ML estimates (not calculations)

Calculations on non-crystalline Si23.7B9.3Mg2.9O64.2 with ML-r2SCAN+rVV10 (remark: a learned potential made the glass) yield an E-modulus of 55 GPa.
Calculations on amorphous Sn53Sb30In17 oxide with ML-r2SCAN+rVV10 (remark: a learned potential made the glass) yield an E-modulus of 115 GPa.
Calculations on amorphous B75Y14P11 with ML-DFT-r2SCAN (remark: a learned potential made the glass; the modulus is about 15% above a fully relaxed glass's) yield an E-modulus of 167 GPa.
Calculations on non-crystalline WGeTeSe (atomic ratio W:Ge:Te:Se = 15:35:46:4) with ML-r2SCAN+rVV10 (remark: a learned potential made the glass) yield an E-modulus of 33.6 GPa.
Calculations on amorphous Pt95Te5 oxide with ML-r2SCAN+rVV10 (remark: a learned potential made the glass) yield an E-modulus of 78 GPa.
Calculations on non-crystalline TiGaSi (atomic ratio Ti:Ga:Si = 13:6:81) with ML-DFT-r2SCAN (remark: a learned potential made the glass; the modulus is about 15% above a fully relaxed glass's) yield an E-modulus of 108 GPa.
With ML-r2SCAN+rVV10, we obtain for amorphous Zn32Hf31In29Sn8 oxide (remark: a learned potential made the glass) an E-modulus of 116 GPa.
With ML-r2SCAN+rVV10, we obtain for non-crystalline Si32.8Al6.7O30.3N30.3 (remark: a learned potential made the glass) an E-modulus of 170 GPa.